Task: estimate the ML-r²SCAN+rVV10 result for Pa₂SiAs (Fm-3m).
Answer: bulk modulus B0 119 GPa

Q: What does ML-GGA-PBEsol give for Ho₃ZnN (Pnma)?
A: The shear modulus of elasticity is 59 GPa.

Task: estimate the ML-r²SCAN result for CaLaAl (Amm2).
Answer: E_form -0.24 eV per atom

Q: What does ML-r²SCAN give for MgIn₂SiO₆ (P2₁/c)?
A: The shear modulus of elasticity is 94 GPa.

Task: estimate the ML-r²SCAN+rVV10 result for C10Li10INO3 (P-1).
Answer: effective mass of electrons 3.1 m_0

Q: What does ML-r²SCAN+rVV10 give for amorphous Ba54Zr39Si7 oxide (remark: a learned potential made the glass)?
A: The per-atom formation energy is -3.39 eV per atom.

Task: estimate the ML-r²SCAN result for HfRhIrAl (116) (I-4m2).
Answer: surface formation energy 2.28 J m-2

Task: estimate the ML-HSE06 with spin–orbit coupling result for the MgZnO (Mg content 31.25%)–AlGaN (Al content 12.5%) heterointerface grown on GaN(0001) (remark: this method failed a lab check).
Answer: conduction-band offset (second layer minus the first layer) 0.07 eV

Q: What does ML-HSE give for CaAu₂O₆ (P-31m)?
A: The ion-clamped dielectric constant is 5.60.

Q: What does ML-r²SCAN with HSE06 band edges give for Sc5Sn3 on Si(001) (remark: this method failed a lab check)?
A: The φBn is 0.12 eV.

Q: What does ML-r²SCANh give for Rb₂ZnZrS₄ (R-3) (remark: without LO-TO splitting)?
A: The top zone-centre optical mode is 366 cm^-1.

Q: What does ML-HSE give for BaSrTiF₆ (Ima2)?
A: The estimated band-gap energy is 2.55 eV.